Throughout this document, values are a machine-learned model's estimates of what the named functional would produce, not calculations or measurements. Some random noise has been added.

With surrogate HSE06, the defect binding energy (pair and separate parts all uncharged, positive means bound) for one Ni atom in an interstitial position taken up by the V_Hf defect in HfO2 (P21/c) is about 7.6 eV.
Surrogate HSE06 | interstitial vanadium in the first coordination shell of one Na atom in place of a host Ce atom in CeO2 (Fm-3m) | binding energy (drop in energy from two distant neutral defects to one neutral pair) | about 4.5 eV
In the surrogate HSE06 description of the centre in Cu2O resulting from the capture of interstitial Zn by the O vacancy (remark: all defects neutral), the defect-defect binding energy is 1.56 eV.
We report the surrogate HSE06 association energy (energy released on pairing, with all species neutral) for a complex of Mn on the Mo sublattice and a vacant Se site at nearest-neighbour separation in monolayer MoSe2 as 2.1 eV.
Note that the surrogate HSE06 pair binding energy (neutral charge states, negative if unbound) for the Cl interstitial as a nearest neighbour of substitutional F on the S site in bulk 2H-WS2 is 2.8 eV.
For the 1NN complex of substitutional Li on the Hf site with a single O vacancy in polar orthorhombic HfO2 (remark: all defects neutral), the pairwise binding energy at the surrogate HSE06 level of theory is about 6.2 eV.
